A fitted model's guesses (not simulated directly).

formula; space group; case; functional; remark; result
KScO2 (0 0 1); Pmmn; -; ML-r2SCAN+rVV10; -; ionization energy 2.2 eV
amorphous Te73Se27; -; -; ML-r2SCAN+rVV10; a learned potential made the glass; formation energy relative to the pure elements 0.1 eV atom⁻¹
barium diselenide (BaSe2); C2/c; -; ML-hybrid DFT (HSE06); -; estimated band gap 1.5 eV
amorphous Se74Si16Ge5S5; -; -; ML-r2SCAN+D3; a learned potential made the glass; estimated bandgap energy with band tails omitted 1.9 eV
NaBaBiWO6; P21/m; -; ML-hybrid DFT (HSE06); -; estimated band gap 3.8 eV
Ba3MgZrO6; R-3c; zirconium monovacancy, growth conditions giving the lowest defect formation energy; ML-r2SCAN with HSE06 band edges; further charges may be stable; E_form (EF at midgap) 1.1 eV
Rb2NaTlCl6; Fm-3m; -; ML-r2SCAN+rVV10; -; conduction-band effective mass 0.5 mₑ
amorphous Ga44H30Si14N12 at 2.013 g/cm³; -; -; ML-DFT (r2SCAN); a learned potential made the glass; low-frequency dielectric constant 14
C18H16BaN14O2; P-1; (10-2) surface, from the bulk band edges; ML-hybrid DFT (HSE06); -; ionization energy 6.7 eV
Rb3CaMg21Ag3Se6S19; P1; -; ML-r2SCAN+rVV10; -; ΔHf -1.5 eV atom⁻¹
Pt3Hf; Pmmn; -; ML-DFT (r2SCAN); -; orientation-averaged linear expansion coefficient α(300 K) 9 ×10⁻⁶ K⁻¹
As2TeSeS; P21/m; -; ML-DFT (r2SCAN); -; bulk modulus 17 GPa
Ti4InC2Se; P-6m2; -; ML-DFT (r2SCAN); -; bulk modulus 151 GPa
Be3Hf electrode on hafnium silicate; -; -; ML-DFT (r2SCAN); "a learned potential made the glass; this method failed a lab check"; effective work function (EWF) 3.9 eV
amorphous B56Ge36Se8; -; -; ML-r2SCAN+rVV10; a learned potential made the glass; mass density (ρ) 4.8 g cm⁻³
Ga4CuAu3; R-3m; -; ML-DFT (r2SCAN); -; ħω_p 7.7 eV
germanium–Y0.6Er0.4O1.5 interface; -; -; ML-r2SCAN with hybrid band edges; "a learned potential made the glass; this method failed a lab check; 4f levels left out"; electron tunneling barrier 2.5 eV
YFeF6; R-3; -; ML-HSE06, on the structure from r2SCAN+U; -; ion-clamped dielectric constant 2.2
SnS2; P-3m1; (12-31) surface; ML-vdW-DF3-opt2; -; surface formation energy 0.3 J/m2
Na4CaSi2Se6; C2; (10-1) surface; ML-DFT (r2SCAN); -; surface formation energy 0.3 J/m2
indium selenoiodide (InSeI); Pnma; -; ML-r2SCAN+rVV10; without LO-TO splitting; ω_max(Γ) 229 cm-1
RbSbO3; P6322; -; ML-r2SCAN+rVV10; without LO-TO splitting; ω_max(Γ) 707 cm-1
Y3GeCN3; P-1; -; ML-DFT (r2SCAN); -; conduction-band effective mass 0.7 mₑ
La5IrCu4; P4/mmm; -; ML-DFT (r2SCAN); -; ħω_p 4.3 eV